Surrogate-model predictions

m-O$_{2}$Zr, hydrogen-indium pair (H$_{i}$–In$_{Zr}$) / ML-HSE (remark: shallow levels aren't counted) / transition level (2−/0) above E$_{v}$ 4.27 eV
3C-CSi, migration of the vanadium interstitial, q = +1 / ML-estimated r²SCAN / migration barrier 2.86 eV
GaN (P63mc), As migration by the interstitial mechanism, wurtzite, charge +1 / ML-estimated r²SCAN / migration barrier 0.97 eV
alpha-Al$_{2}$O$_{3}$ (R-3c, #167), tin-calcium pair (SnAl–CaAl) / ML-predicted HSE / E$_{bind}$ (energy cost of separating the pair) for (Ca$_{Al}$-Sn$_{Al}$) (q = +2) formed from Ca$_{Al}$ (q = +1) + Sn$_{Al}$ (q = +1) -0.04 eV
bixbyite In2O3 (Ia-3), Te on O's site next to a vacancy of In / ML-estimated HSE / E$_{bind}$ (energy cost of separating the pair) for neutral pair from neutral constituents 4.06 eV
polar orthorhombic HfO$_{2}$, migration of the titanium interstitial, q = 0 / ML-predicted r²SCAN / migration barrier 2.21 eV
Si-I, cobalt-chlorine pair (Co$_{i}$–Cl$_{i}$) / estimated HSE / E$_{bind}$ (energy cost of separating the pair) for (Cl$_{i}$-Co$_{i}$) (q = +1) formed from Cl$_{i}$ (q = 0) + Co$_{i}$ (q = +1) 0.5 eV
monoclinic Ga$_{2}$O$_{3}$, fluorine-carbon pair (F$_{i}$–C$_{O}$) / ML-estimated HSE / E$_{bind}$ (energy cost of separating the pair) for (C$_{O}$-F$_{i}$) (q = +3) formed from C$_{O}$ (q = +4) + F$_{i}$ (q = -1) 1.97 eV
alpha-quartz O$_{2}$Si (P3$_{2}$21, #154), vacancy-potassium pair (VSi–KSi) / ML-HSE / E$_{bind}$ (energy cost of separating the pair) for (K$_{Si}$-V$_{Si}$) (q = -1) formed from K$_{Si}$ (q = -1) + V$_{Si}$ (q = 0) 4.66 eV
HfO$_{4}$Zr (Pc, #7), nitrogen-lithium pair (NO–LiZr), compositionally ordered alloy / surrogate HSE / E$_{bind}$ (energy cost of separating the pair) for (Li$_{Zr}$-N$_{O}$) (q = -1) formed from Li$_{Zr}$ (q = -3) + N$_{O}$ (q = +2) 2.06 eV
Y2O3 (Ia-3), Bi migration by the interstitial mechanism, bixbyite, charge +1 / ML-predicted HSE / migration barrier 1.24 eV
N$_{2}$OSi$_{2}$ (Cmc2$_{1}$, #36), nitrogen-nitrogen pair (NSi–NO) / ML-HSE / E$_{bind}$ (energy cost of separating the pair) for (N$_{O}$-N$_{Si}$) (q = 0) formed from N$_{O}$ (q = -1) + N$_{Si}$ (q = +1) 3.62 eV
cubic GaP, sodium-cadmium pair (NaGa–CdGa) / ML-predicted HSE / E$_{bind}$ (energy cost of separating the pair) for (Cd$_{Ga}$-Na$_{Ga}$) (q = 0) formed from Cd$_{Ga}$ (q = -1) + Na$_{Ga}$ (q = 0) + h⁺ 0.44 eV
rutile SnO2 (P42/mnm), Mo on Sn's site next to interstitial Be / estimated HSE / E$_{bind}$ (energy cost of separating the pair) for (Mo$_{Sn}$-Be$_{i}$) (q = +1) formed from Mo$_{Sn}$ (q = 0) + Be$_{i}$ (q = +2) + e⁻ 0.34 eV
cubic Sc2O3 (Ia-3), Al on Sc's site next to interstitial Cu / ML-estimated HSE (remark: shallow levels aren't counted) / transition level (−/+) above E$_{v}$ 4.99 eV
C (Fd-3m, #227), tin-palladium pair (SnC–PdC) / ML-predicted HSE / E$_{bind}$ (energy cost of separating the pair) for n-type limit, E$_{F}$ = E$_{c}$ 0.84 eV